Machine-learning estimates, not calculations

When YAg(100) (Pm-3m)/lead telluride (100) (Fm-3m) is calculated with ML-estimated r2SCAN+rVV10 (remark: this method failed a lab check: work of separation), the work of interfacial separation is 1.96 J m⁻². We ran ML-estimated r2SCAN+rVV10 on CaZnF4(112) (I4_1/a)/silver thioarsenate (010) (Pmn2_1) and found that its work of interfacial separation is 0.49 J m⁻².